{"compound": "orthorhombic AuPd4", "space_group": "Immm, No. 71", "system": "(001) surface", "method": "ML-r2SCAN", "work function Φ [eV]": 5.15}
{"compound": "trigonal palladium disulfide", "space_group": "P-3m1, No. 164", "method": "ML-rev-vdW-DF2", "formation energy from the elements [eV per atom]": -0.26}
{"compound": "a-In54N46 (ρ = 2.757 g/cm³)", "method": "ML-r2SCAN+rVV10", "remark": "a learned potential made the glass", "energy of formation [eV per atom]": -0.13}
{"compound": "rhombohedral Sn3SrO4", "space_group": "R-3m, No. 166", "system": "(10-11) surface", "method": "ML-r2SCAN+rVV10", "surface energy γ [J/m^2]": 0.52}
{"compound": "SrTi4O9", "space_group": "Pmmn", "system": "(001) surface", "method": "ML-r2SCAN", "surface energy γ [J/m^2]": 0.77}
{"compound": "amorphous Ga24B5Se51S20", "method": "ML-r2SCAN with HSE06's shift", "remark": "a learned potential made the glass; this method failed a lab check", "estimated optical band gap (Tauc) [eV]": 1.62}
{"compound": "monoclinic Pt4Cu2Co3", "space_group": "C2/m, No. 12", "method": "ML-r2SCAN", "estimated band gap Eg [eV]": 0.00}
{"compound": "Ce(001) on top of La2SiO5(−101)", "method": "ML-r2SCAN+rVV10 with HSE06 band edges", "barrier height ΦBn [eV]": 1.55}
{"compound": "tetragonal ZnAuAg2Mn2Sc2", "space_group": "P-4m2, No. 115", "system": "paired Ag-on-Zn and Zn-on-Ag antisites, charge: 0", "method": "ML-r2SCAN", "energy cost of swapping two nearby atoms [eV]": -0.16}
{"compound": "SnPb3O8", "space_group": "P42/mnm", "system": "Sn and O on each other's sites, charge: 0", "method": "ML-r2SCAN", "energy cost of swapping two nearby atoms [eV]": 6.95}
{"compound": "BaZr0.75Ti0.25O3/LaScO3 interface on LaScO3(001)", "method": "an ML model of a dielectric-dependent hybrid + SOC", "remark": "this method failed a lab check", "conduction band offset (LaScO3 relative to BaZr0.75Ti0.25O3) [eV]": 1.98}
{"compound": "SrN2O6(100)/CuGaS2(103) interface", "method": "ML-r2SCAN+rVV10 with HSE06 band edges", "valence band offset (SrN2O6 relative to CuGaS2) [eV]": -3.99}
{"compound": "monoclinic Tl2In3Si3Ag3S13", "space_group": "C2/m, No. 12", "system": "at 300 K", "method": "ML-r2SCAN+rVV10", "kL (no isotope scattering) [W/(m K)]": 0.42}
{"compound": "triclinic Cu2CdGe3Se2S4", "space_group": "P-1, No. 2", "method": "ML-r2SCAN", "bulk modulus B [GPa]": 47.9}
{"compound": "hexagonal In2Sc2Ge7N12", "space_group": "P-6, No. 174", "system": "Mn on the In site", "method": "an ML model of the study of a defect (r2SCAN, against HSE06's band edges)", "remark": "further charges may be stable", "energy of formation of the defect with the Fermi energy at the gap centre, in the growth limit that favours it [eV]": 0.61}
{"compound": "Cr9In2BiAs6", "space_group": "Imm2", "system": "(010) surface", "method": "ML-RPBE", "OH adsorption energy using the revised PBE functional of Hammer, Hansen and Nørskov [eV]": -0.42}